Values estimated by a neural network for known or invented materials (not calculations).

[ML-r²SCAN+rVV10 with HSE06 band edges] Pm-3m ScF3(110) on I4/mmm Sr4As2O(001): valence offset (film less substrate) = -6.50 eV
[an ML model of the study of adsorption in HSE06 (starting from r²SCAN's structures)] Mg3Zn2In2 in C2/m, (100) surface: adsorption energy of CO by HSE06 = -0.24 eV
[ML-r²SCAN+rVV10 with HSE06 band edges] NiAl(110) coating on zircon-structured YPO4(100): electron barrier = 3.42 eV
[ML-r2SCAN] ZrTi2H4 in Fd-3m: shear modulus = 68 GPa